ML estimates for materials that may not exist (not simulated directly).

Ba3MgAl4S10 (P-42m), interstitial Mg, in the growth that favours it most by ML-r²SCAN with HSE06 band edges (remark: further charges may be stable) → formation energy with the Fermi level at midgap 0.4 eV
strontium tungstate (I4₁/a), W-site Ta (Ta_W), under the most favorable growth conditions for the defect by ML-r²SCAN with HSE06 band edges (remark: further charges may be stable) → formation energy with the Fermi level at midgap 0.4 eV
Ba2 Bi1 In1 S5 (Cmc2₁), S-site N (N_S), under the most favorable growth conditions for the defect by ML-r²SCAN+rVV10 with HSE06 band edges (remark: further charges may be stable) → formation energy with the Fermi level at midgap 3.1 eV
YScO3 (Pnma), Cl on O's site, in the growth that favours it most by ML-r²SCAN with HSE06 band edges (remark: further charges may be stable) → formation energy with the Fermi level at midgap 1.0 eV
Cd2 Se1 Te2 Zn1 (Cmc2₁), Te-site F (F_Te), under the most favorable growth conditions for the defect by ML-r²SCAN+rVV10 with HSE06 band edges (remark: further charges may be stable) → formation energy with the Fermi level at midgap 1.3 eV
Cu2 Ge1 Hg1 S3 Se1 (Cm), Ge-site B (B_Ge), under the most favorable growth conditions for the defect by ML-r²SCAN with HSE06 band edges (remark: further charges may be stable) → formation energy with the Fermi level at midgap 1.2 eV
AlPO4 (P3121), N on O's site, in the growth that favours it most by ML-r²SCAN with HSE06 band edges (remark: further charges may be stable) → formation energy with the Fermi level at midgap 2.5 eV
CZGSe (I-42m), Ge-site Pt (Pt_Ge), under the most favorable growth conditions for the defect by ML-r²SCAN with HSE06 band edges (remark: further charges may be stable) → formation energy with the Fermi level at midgap 2.2 eV
Cu2CdSnSe2S2 (C2), interstitial Ag by an ML model of the study of a defect (r²SCAN, against HSE06's band edges) (remark: further charges may be stable) → defect formation enthalpy at mid-gap E_F under the growth conditions most favourable to the defect 1.1 eV
lead uranate (Pbcm), Pb-site Th (Th_Pb), under the most favorable growth conditions for the defect by ML-r²SCAN with HSE06 band edges (remark: further charges may be stable) → formation energy with the Fermi level at midgap 0.5 eV
Zn(N3)2 (P21/c), Li on Zn's site by an ML model of the study of a defect (r²SCAN+rVV10, against HSE06's band edges) (remark: further charges may be stable) → defect formation enthalpy at mid-gap E_F under the growth conditions most favourable to the defect 0.0 eV
InGa3As4 (P-43m), In on Ga's site, in the growth that favours it most by ML-r²SCAN with HSE06 band edges (remark: further charges may be stable) → formation energy with the Fermi level at midgap 0.0 eV
RuS2 (Pa-3), C on S's site, in the growth that favours it most by ML-r²SCAN with HSE06 band edges (remark: further charges may be stable) → formation energy with the Fermi level at midgap 3.6 eV
double perovskite Ca₂ScSbO₆, O-site F (F_O), under the most favorable growth conditions for the defect by ML-r²SCAN with HSE06 band edges (remark: further charges may be stable) → formation energy with the Fermi level at midgap 0.6 eV
Bi2 Br1 Er1 O4 (P4/mmm), Er-on-Bi antisite defect (Er_Bi), under the most favorable growth conditions for the defect by ML-r²SCAN with HSE06 band edges (remark: further charges may be stable) → formation energy with the Fermi level at midgap 0.4 eV
B1 In3 P1 Sb3 (P-1), vacancy on the Sb sublattice (V_Sb), under the most favorable growth conditions for the defect by ML-r²SCAN+rVV10 with HSE06 band edges (remark: further charges may be stable) → formation energy with the Fermi level at midgap 2.0 eV
Sr3MoN4 (P63/m), interstitial Mo, in the growth that favours it most by ML-r²SCAN with HSE06 band edges (remark: further charges may be stable) → formation energy with the Fermi level at midgap 3.9 eV
barium fluoride (Fm-3m), Ba-site La (La_Ba), under the most favorable growth conditions for the defect by ML-r²SCAN with HSE06 band edges (remark: further charges may be stable) → formation energy with the Fermi level at midgap -2.7 eV
Cd1 Er4 S7 (Cm), S-site Br (Br_S), under the most favorable growth conditions for the defect by ML-r²SCAN+rVV10 with HSE06 band edges (remark: further charges may be stable) → formation energy with the Fermi level at midgap -0.2 eV
scandia (Ia-3), O-site N (N_O), under the most favorable growth conditions for the defect by ML-r²SCAN with HSE06 band edges (remark: further charges may be stable) → formation energy with the Fermi level at midgap 1.7 eV
Hf1 Sr1 Te3 (F222), interstitial Hf (Hfᵢ), under the most favorable growth conditions for the defect by ML-r²SCAN with HSE06 band edges (remark: further charges may be stable) → formation energy with the Fermi level at midgap 0.6 eV
Cd4 O9 V2 (P4₁2₁2), vanadium-on-Cd antisite defect, under the most favorable growth conditions for the defect by ML-r²SCAN with HSE06 band edges (remark: further charges may be stable) → formation energy with the Fermi level at midgap -1.1 eV
magnesium metatitanate (R-3), Mg-site Y (Y_Mg), under the most favorable growth conditions for the defect by ML-r²SCAN with HSE06 band edges (remark: further charges may be stable) → formation energy with the Fermi level at midgap -0.6 eV
Cu6Zn3Sn3Se4S8 (Cm), interstitial H by an ML model of the study of a defect (r²SCAN, against HSE06's band edges) (remark: further charges may be stable) → defect formation enthalpy at mid-gap E_F under the growth conditions most favourable to the defect 1.4 eV